ML-r2SCAN predicts that tetragonal Au3 Mn1 Zn2 (space group No. 123) has a spectral reflectance R(λ) at 550 nm of 62.4 %.
ML-r2SCAN gives Ca5Co10As6N4 (space group Pmmm) a magnitude of the spin polarisation of the Fermi-level density of states of 0.7 %.
ML-r2SCAN+U gives CeEu2MnPbO7 (space group Pbca) a magnetic moment per atom of 1.215 μB per atom.
ML-r2SCAN gives tetragonal Al3 Co4 Y1 (space group No. 123) a luminous transmittance of a 10 nm thick film of 25.1 %.